Approximate values from a learned model for real and hypothetical materials (not first-principles results)

Crystal  Symmetry  Method  Predicted band gap [eV]
NaGaAl2As2S2  P42/mmc  ML-HSE06+D3  1.84
K2Zr(PO4)2  P-3  ML-HSE06  6.38
Cs3NbO2(O2)2  Fmm2  ML-HSE06  4.92
KTlF4  P3  ML-HSE06  4.49
ZnGa2SnAs4  Pmn2_1  ML-HSE06  1.00
Rh4ZnSi2  P4/mmm  ML-HSE06  0.00
Bi2MoW2O12  Pna2_1  ML-HSE06  3.82
SnSbTeBr4  Pm  ML-HSE06  1.07
Cs3NaPa4N8  P-1  ML-HSE06  2.59
monazite-type strontium selenate  -  ML-HSE06  6.03
Sr2NiTeO6  Cc  ML-HSE06  3.73
Ba2SnGeTe5  Cmc2_1  ML-HSE06  0.00
MgAu2HfS4  C2/c  ML-HSEsol  2.06
Ag3GaSnO5  P2_1/c  ML-DD-RSH-CAM  2.32
SbGaTe3  R-3  ML-DD-RSH-CAM with spin-orbit coupling  0.42
PbRuO4  P1  ML-HSE06  0.66
SrLaInO4  Pca2_1  ML-HSE06  4.27
Ba2Si5N8  Cc  ML-HSE06  4.17
La2AlO3N  I4/mcm  ML-HSE06  2.03
tribarium diantimonide  R-3c  ML-HSE06  1.19
CaNiBN  P4/nmm  ML-HSE06  0.00
Ba2YAlTe5  Cmc2_1  ML-HSE06  1.65
HfNi6Sn  P4/mmm  ML-HSE06  0.00
K2LiTaSe4  I-42m  ML-HSE06  2.74